These calculated values have been blurred a little, so none is exact

Q: What does approximate HSE06 hybrid DFT give for a H_i-O_i pair in cubic yttrium oxide?
A: The binding energy (neutral pair from neutral constituents, energy cost of separating the pair) is 2.77 eV.

Task: estimate the approximate HSE06 hybrid DFT result for N on Si's site next to S on Si's site in diamond cubic Si [Fd-3m].
Answer: binding energy (N_Si⁰ + S_Si¹⁺ → (N_Si–S_Si)¹⁺, energy cost of separating the pair) 2.76 eV